Surrogate-model predictions

| formula | symmetry | system | functional | binding energy for Fermi level at the host's own trapped hole's level (positive if bound) [eV] |
|---|---|---|---|---|
| monoclinic HfO₂ | P2₁/c | V_Hf–Cuᵢ complex | ML-predicted HSE06 | 0.73 |